README: all listed values are machine-learned estimates of what the stated method would give and should not be cited as calculations or measurements. Some random noise has been added.

What does ML-estimated r²SCAN give for the relaxed adhesion energy (work per area to split the interface, minimized over which surface keeps the impurity) of the Au(001)/NaCl(001) stack with C at a coverage of 3/4 ML between the layers (remark: not checked against measurements)? 0.03 J m-2.
In the case of Y2Si2O7(110) coated with Mo(110), with 7.6 atoms of Ti per square nanometre at the boundary (remark: this method failed a lab check: a work of adhesion's change between two substrates), the film-substrate work of separation (including relaxation, with the impurity remaining on the surface where it is more stable) from ML-estimated r2SCAN+rVV10 is 2.0 J m-2.
The short answer is that the ML-estimated HSE06 binding energy of the complex (neutral pair from neutral constituents, positive = bound) for the B–N complex (B_i–N_Ge) in zinc-blende Si0.5Ge0.5 (alloy with ordered site occupancy) is 4.2 eV.
For the total association energy (energy released when the vacancy and all dopants come together, all species neutral) of a cluster of three Zn and one Te substituted next to a vacancy in diamond cubic Si (Fd-3m), ML-estimated HSE06 yields about 8.2 eV.
For Si on Sb's site next to interstitial C in zinc-blende GaSb (F-43m), the binding energy Eb (positive means attraction) for neutral pair from neutral constituents expected from ML-estimated HSE06 is 1.4 eV.
Going by ML-estimated HSE06, the binding energy (positive if they attract) (between neutral defects) for Ni_Ge–Co_i in α-Ge should be 1.3 eV.
For a single C interstitial bound to a complex of one vacancy and four N on adjoining lattice sites in silicon (remark: all defects neutral), the incremental interstitial binding energy expected from ML-estimated HSE06 is 1.68 eV.
System: TiSi(001) covered first with an amount of F equivalent to 1 ML and then with Sn(100) (remark: not checked against measurements); functional: ML-estimated r²SCAN; work of separation after relaxation: 0.2 J m-2.
Property: relaxed work of separation (impurity left on the energetically preferred surface); system: an overlayer of Ni(001) on SrO(001) with a sheet density of 9.5e14 Mn atoms per cm² at the buried interface (remark: this method failed a lab check: a work of adhesion's change between two substrates); ML-estimated r2SCAN+rVV10 value: about 2.4 J m-2.
